Learned estimates of DFT results for known or invented materials (not first-principles results):

* SbF3 (Imm2, #44): ML-HSE06 hybrid DFT estimated band gap E_g 6.04 eV
* sodium indium bromide NaInBr4 (P212121, #19): ML-DD-RSH-CAM with spin-orbit coupling estimated band gap E_g 5.58 eV
* Ca2SbCl (R-3m, #166): ML-HSE06 hybrid DFT estimated band gap E_g 1.49 eV
* tin aluminum oxide SnAl4O7 (Pmn21, #31): an ML model of an optimally tuned hybrid with spin-orbit coupling estimated band gap E_g 6.08 eV
* ordered Cs0.625Li0.375Cl (R-3m, #166): ML-HSE06 hybrid DFT estimated band gap E_g 6.32 eV
* calcium hafnium tin selenide CaHf2SnSe6 (P21/m, #11): ML-HSE06 hybrid DFT estimated band gap E_g 1.12 eV
* Sr2Ca2As2O (I4/mmm): ML-HSE06 hybrid DFT estimated band gap E_g 1.80 eV
* intermetallic Rh3IrIn4 (P4/mmm, #123): ML-HSE06 hybrid DFT estimated band gap E_g 0.00 eV
* SbTeCl (F-43m, #216): ML-HSE06 hybrid DFT estimated band gap E_g 1.48 eV
* PtGeS4 (P2/m, #10): ML-HSE06 hybrid DFT estimated band gap E_g 1.68 eV
* barium selenide Ba4Se3 (R-3m, #166): ML-HSE06 hybrid DFT estimated band gap E_g 0.00 eV
* bismuth zirconium oxide Bi2ZrO5 (P42/n, #86): ML-HSE06 hybrid DFT estimated band gap E_g 3.02 eV
* tantalum zirconium copper nitride TaZr4Cu2N4 (P4/ncc, #130): ML-HSE06 hybrid DFT estimated band gap E_g 0.00 eV
* strontium yttrium hafnium nitride Sr5Y6Hf14N28 (Cmcm, #63): ML-HSE06 hybrid DFT estimated band gap E_g 1.13 eV
* GeSeS (P42/nmc): ML-HSE06 hybrid DFT estimated band gap E_g 1.55 eV
* sodium cerium tin selenide Na2CeSn4Se9 (I-4m2, #119): ML-HSE06 hybrid DFT estimated band gap E_g 0.00 eV